Values estimated by a neural network for materials that may not exist

Within ML-r2SCAN, molybdenum aluminum carbide (Mo3Al4C2) (space group P2_1/m) is found to have an estimated E_gap of 0.00 eV.
Within ML-SCAN, indium tin oxide (In8Sn2O15) (space group F222) is found to have an estimated E_gap of 0.00 eV.
Within ML-r2SCAN+rVV10, strontium scandium aluminum oxide (Sr2ScAlO5) (space group Ima2) is found to have an estimated E_gap of 3.87 eV.
potassium nickel bromide (K6NiBr8) (space group Fm-3m) was studied in ML-r2SCAN+U+rVV10, where its estimated E_gap equals 3.16 eV.
Within ML-r2SCAN+rVV10, K2Mn2H2CO (space group P1) is found to have an estimated E_gap of 1.11 eV.
Within ML-r2SCAN, intermetallic Sr2Zn3Sn6 (space group Cmcm) is found to have an estimated E_gap of 0.00 eV.
IrAsSi (space group P21) was studied in ML-r2SCAN, where its estimated E_gap equals 0.59 eV.
strontium iron oxide (SrFe4O7) (space group P6_3/m) was studied in ML-r2SCAN+U, where its estimated E_gap equals 2.41 eV.
Cr5Ni2As6P (space group P4/mmm) was studied in ML-r2SCAN, where its estimated E_gap equals 0.00 eV.
Within ML-r2SCAN, intermetallic La2CuAu31 (space group Pca2_1) is found to have an estimated E_gap of 0.00 eV.
Within ML-r2SCAN, intermetallic Ta6IrGa (space group Cm) is found to have an estimated E_gap of 0.00 eV.
Within ML-r2SCAN, GeCrWO6 (space group P4_2nm) is found to have an estimated E_gap of 1.06 eV.
barium palladium fluoride (BaPd2F8) (space group C2/m) was studied in ML-r2SCAN, where its estimated E_gap equals 1.45 eV.
intermetallic BaNi2Al9 (space group P6/mmm) was studied in ML-PBEsol, where its estimated E_gap equals 0.00 eV.
Within ML-r2SCAN, lanthanum zinc platinum oxide (La2ZnPtO6) (space group R-3) is found to have an estimated E_gap of 2.19 eV.
Within ML-r2SCAN+rVV10, Cs6K3SrTl3Ag3Br17 (space group P4/nmm) is found to have an estimated E_gap of 2.16 eV.